At the ML-DD-RSH-CAM with spin-orbit coupling level, Nb4In2Co4GeSb (P-1) shows an estimated VBM–CBM gap of 0.61 eV.
At the ML-HSE06 hybrid DFT level, Cs4BeCd3I12 (Cm) shows an estimated VBM–CBM gap of 3.39 eV.
At the ML-HSE06 hybrid DFT level, N2 Pd1 Zr4 (Cmcm) shows an estimated VBM–CBM gap of 0.00 eV.
At the ML-HSEsol level, O8 Sn1 Zr3 (P1) shows an estimated VBM–CBM gap of 5.18 eV.
According to ML-HSE06 hybrid DFT, Ge4 Hf4 Mo1 N14 Ti1 (P-4) has an estimated VBM–CBM gap of 2.25 eV.
At the ML-DD-r2SCANH with spin-orbit coupling level, Ag1 As1 O5 Ti1 (Pnma) shows an estimated VBM–CBM gap of 4.53 eV.
According to ML-HSE06 hybrid DFT, Ga1 In1 S5 Te1 Zn3 (Pnma) has an estimated VBM–CBM gap of 2.63 eV.
According to ML-HSE06 hybrid DFT, Ca1 Hg1 Mg4 Se10 Zn4 (Cm) has an estimated VBM–CBM gap of 2.33 eV.
At the ML-HSE06 hybrid DFT level, K2Fe2O(C2O4)2I2·4H2O (Fdd2) shows an estimated VBM–CBM gap of 3.01 eV.
At the ML-HSE06 hybrid DFT level, B3P3N8 (P4332) shows an estimated VBM–CBM gap of 4.55 eV.
According to ML-HSE06 hybrid DFT, Ca1 Nb1 O6 Ti1 Tl1 (P21212) has an estimated VBM–CBM gap of 2.59 eV.
According to ML-HSE06 hybrid DFT, Al1 Mo2 Si3 (P1) has an estimated VBM–CBM gap of 0.00 eV.
At the ML-GW (G₀W₀@r2SCAN) level, MgGa4As4S (R3m) shows an estimated VBM–CBM gap of 1.69 eV.
At the ML-HSE06 hybrid DFT level, KPtPaS3 (Cmcm) shows an estimated VBM–CBM gap of 1.42 eV.
At the ML-HSE06 hybrid DFT level, N1 Nb3 S1 Te4 Y2 (Cm) shows an estimated VBM–CBM gap of 0.20 eV.
According to ML-HSE06 hybrid DFT, Cu2 Si1 Te5 W1 (P-421m) has an estimated VBM–CBM gap of 0.96 eV.
According to ML-HSE06 hybrid DFT, LiLu2BRh2C2O12 (I-4) has an estimated VBM–CBM gap of 3.27 eV.
At the ML-DD-RSH-CAM with spin-orbit coupling level, K2 S6 Sb1 Ta1 (R3) shows an estimated VBM–CBM gap of 1.82 eV.
According to ML-G0W0 with spin-orbit coupling, strontium pyroniobate (C2/m) has an estimated VBM–CBM gap of 6.77 eV.
According to ML-HSE06 hybrid DFT, Cd1 Cs2 Sn1 Te4 (C2/c) has an estimated VBM–CBM gap of 1.39 eV.
At the ML-HSE06 hybrid DFT level, Ba1 F10 Hf2 (C2/c) shows an estimated VBM–CBM gap of 9.15 eV.
According to ML-HSE06 hybrid DFT, Ga7 In1 Mg4 Te16 (P-4) has an estimated VBM–CBM gap of 1.98 eV.
According to ML-HSE06 hybrid DFT, Ga1 Mg2 Mn2 Se1 (P-3) has an estimated VBM–CBM gap of 0.00 eV.
At the ML-HSE06 hybrid DFT level, lanthanum disulfide (C2/c) shows an estimated VBM–CBM gap of 2.32 eV.